Within ML-r2SCAN+rVV10, Bi (0001) on Sr-terminated SrHfO<sub>3</sub> (101) (orthorhombic perovskite type) (remark: this method failed a lab check) is found to have a work of separation of 0.4 J m-2. Within ML-r2SCAN+U, tetragonal Cs<sub>3</sub>NiCl<sub>7</sub> (310) (P4/mbm) (from the bulk band edges) is found to have an E<sub>vac</sub> − E<sub>VBM</sub> of 6.5 eV. Within ML-r²SCAN, the (100) surface of Na2BaBeI6 (Cmc21) is found to have a surface energy σ of 0.1 J m-2. Within ML-r²SCAN, Hf<sub>57</sub>V<sub>22</sub>W<sub>21</sub> metallic glass (remark: a learned potential made the glass) is found to have a density ρ of 13.4 g/cm³. Within ML-r2SCAN+rVV10 on a learned potential's paths, strontium diffusion via vacancies in hexagonal SrLa<sub>3</sub>Se<sub>4</sub> (P6<sub>3</sub>/mmc) (path: the easiest) is found to have a diffusion energy barrier of 1.4 eV. Interstitial H in B27P26N (P1) was studied in ML-r2SCAN with HSE06 band edges (remark: further charges may be stable), where its trap level E<sub>t</sub> − E<sub>v</sub> (1+/0) equals 1.1 eV. Ru3Mo on amorphous ZrO2 was studied in ML-r²SCAN (remark: a learned potential made the glass; this method failed a lab check), where its WF_eff equals 4.4 eV. Tellurium at the oxygen position in orthorhombic Al<sub>2</sub>Mo<sub>3</sub>O<sub>12</sub> (in the growth regime where the defect forms most readily) was studied in ML-r2SCAN with HSE06 band edges (remark: further charges may be stable), where its energy of defect formation with the Fermi level at the gap centre equals 3.1 eV. Within ML-r2SCAN+rVV10, amorphous Si69Hf31 oxynitride with 38% N (remark: a learned potential made the glass) is found to have an E-modulus of 133 GPa. Ga and Si on each other's sites in Mg2Rh4GaSi3 (P-4m2) (charge: 0) was studied in ML-r²SCAN, where its close anti-site pair energy equals -0.1 eV. monolayer PtSe2 on PtTe was studied in ML-r2SCAN+rVV10, where its rigid work of separation equals 0.4 J m-2. a-(HfO<sub>2</sub>)<sub>0.773</sub>(Nb<sub>2</sub>O<sub>5</sub>)<sub>0.227</sub> was studied in ML-r²SCAN (remark: a learned potential made the glass), where its static dielectric constant ε<sub>0</sub> equals 20. Within ML-r²SCAN, tetragonal Ba<sub>2</sub>MnGe<sub>2</sub>OS<sub>6</sub> (P-42<sub>1</sub>m) is found to have a predicted energy gap of 2.3 eV. the Ti<sub>2</sub>GaC (0001)/CsICl<sub>2</sub> (11-20) interface was studied in ML-r2SCAN+rVV10 with HSE06 band edges (remark: this method failed a lab check), where its φ<sub>Bn</sub> equals 1.6 eV. Within ML-r2SCAN+rVV10, Hf3Ge2At2Pb3Br20 (P-31c) is found to have an effective mass of holes of 3 m0. Within ML-r²SCAN, Ba3SrMo4O16 (P1) is found to have a static dielectric constant of 10. hexagonal CoMnSe<sub>3</sub> (10-10) (P6<sub>3</sub>22) was studied in ML-RPBE, where its energy of nitrogen adsorption with the revised Perdew–Burke–Ernzerhof (RPBE) functional equals 1.7 eV. Within ML-HSE06, F on Te's site in Ba3Te2O9 (P63/mmc) (remark: further charges may be stable) is found to have a trap level E<sub>t</sub> − E<sub>v</sub> (0/1−) of 1.9 eV. rhombohedral Na<sub>3</sub>Ag<sub>3</sub>CaBr<sub>8</sub> (R-3m) was studied in ML-r2SCAN+rVV10, where its predicted energy gap equals 3.1 eV. the Zr<sub>3</sub>Ga<sub>2</sub>/Si (110) interface was studied in ML-r2SCAN with HSE06 band edges (remark: this method failed a lab check), where its φ<sub>Bn</sub> equals 0.3 eV. Within ML-r²SCAN, an amorphous SiO<sub>2</sub>/HfO<sub>2</sub> gate stack with 3.6×10¹⁴ cations/cm² in its 50% La–50% Lu oxide dipole layer (remark: a learned potential made the glass; this method failed a lab check; the HfO2 is largely crystalline) is found to have a ΔV<sub>T</sub> of -0.45 V. Vanadium at the lead position in tetragonal PbO<sub>2</sub> (I4<sub>1</sub>/amd) (in the growth regime where the defect forms most readily) was studied in ML-r2SCAN with HSE06 band edges (remark: further charges may be stable), where its energy of defect formation with the Fermi level at the gap centre equals -0.2 eV. cubic La<sub>2</sub>O<sub>3</sub> (Ia-3) was studied in ML-HSE06, where its ε<sub>∞</sub> equals 3.7. a-Fe<sub>60</sub>Si<sub>26</sub>P<sub>14</sub> was studied in ML-r²SCAN (remark: a learned potential made the glass), where its density ρ equals 6.4 g/cm³.